# A fitted model's guesses for real and hypothetical materials

We ran ML-r²SCAN on a neutral missing Ca atom in AsCa2Pd3 (No. 69) (Ca-rich conditions) and found that its defect formation energy is 3.51 eV.
When a neutral Sc vacancy in Sc4CoCuPd3 (P4/mmm) (Sc-rich) is calculated with ML-r²SCAN, the defect formation energy is 2.43 eV.
We ran ML-HSE on a neutral missing O atom in Rb2UO4 (rubidium uranate) (No. 227) (O-rich conditions) and found that its defect formation energy is 4.43 eV.
When a neutral missing Ge atom in GaGeW (No. 44) (Ge-rich conditions) is calculated with ML-r²SCAN, the defect formation energy is 1.75 eV.
We ran ML-r²SCAN on a neutral missing Sc atom in PdScSn (No. 189) (Sc-rich conditions) and found that its defect formation energy is 2.50 eV.
When a neutral missing O atom in Ba3NiO4 (No. 161) (O-rich conditions) is calculated with ML-r²SCAN, the defect formation energy is 4.07 eV.
We ran ML-r²SCAN on a neutral missing Ir atom in AgIrO2 (No. 166) (Ir-rich conditions) and found that its defect formation energy is 1.31 eV.
When a neutral missing In atom in InSc3Se6 (No. 146) (In-rich conditions) is calculated with ML-r²SCAN+rVV10, the defect formation energy is 3.87 eV.
We ran ML-r²SCAN on a neutral Ca vacancy in Ca4Ta2O9 (P-3c1) (Ca-rich) and found that its defect formation energy is 9.65 eV.
We ran ML-r²SCAN on a neutral missing S atom in CuGd14O47Pd2S7 (No. 15) (S-rich conditions) and found that its defect formation energy is 8.90 eV.
When a neutral missing Pb atom in PbS8Zr4 (No. 166) (Pb-rich conditions) is calculated with ML-r²SCAN, the defect formation energy is 0.83 eV.
We ran ML-r²SCAN on a neutral W vacancy in BaRa3W2S10 (Pnma) (W-rich) and found that its defect formation energy is 4.38 eV.
When a neutral missing Ge atom in Co3Ge8Ir (No. 221) (Ge-rich conditions) is calculated with ML-r²SCAN, the defect formation energy is 0.80 eV.
We ran ML-r²SCAN on a neutral missing Hg atom in Ag2HgS4Si (No. 31) (Hg-rich conditions) and found that its defect formation energy is 1.68 eV.
When a neutral missing C atom in C7Nb10Rh2Sn6 (No. 14) (C-rich conditions) is calculated with ML-r²SCAN, the defect formation energy is 1.23 eV.
When a neutral missing Ca atom in Ag2CaF12RhRu (No. 102) (Ca-rich conditions) is calculated with ML-r²SCAN, the defect formation energy is 10.19 eV.